Machine-learning estimates, not calculations

surrogate r²SCAN+rVV10 predicts that AlInP₂(100) [P4̄m2] [zincblende (110)] on an AuBr(001) [P4₂/ncm] substrate has a separation work of 0.2 J m-2.
surrogate r²SCAN+rVV10 gives Be(101̄0) [P6₃/mmc] on a Pd₂Si(101̄0) [P6̄2m] substrate a separation work of 3.79 J m-2.
surrogate r²SCAN+rVV10 gives I4/mmm Hf3Te2(001) on P-3c1 Mg4Nb2O9(0001) (remark: this method failed a lab check: work of separation) a separation work of 0.39 J m-2.
surrogate r²SCAN+rVV10 predicts that CaTi₂O₄(001) [Cmcm] on an Ag(100) [Fm3̄m] substrate has a separation work of 1.62 J m-2.
surrogate r²SCAN+rVV10 gives ZrRu(110) [Pm3̄m] on a CaO(100) [Fm3̄m] substrate (remark: this method failed a lab check: work of separation) a separation work of 1.16 J m-2.
surrogate r²SCAN+rVV10 gives V₃Sb(110) [Pm3̄n] on a ScNi₂(110) [Fd3̄m] substrate a separation work of 5.93 J m-2.
surrogate r²SCAN+rVV10 gives P63/mmc Ta2AlC(0001) on P213 PtAl(111) a separation work of 4.61 J m-2.
surrogate r²SCAN+rVV10 predicts that Ti₃AlC₂(0001) [P6₃/mmc] on a NbGa₃(112) [I4/mmm] substrate has a separation work of 3.89 J m-2.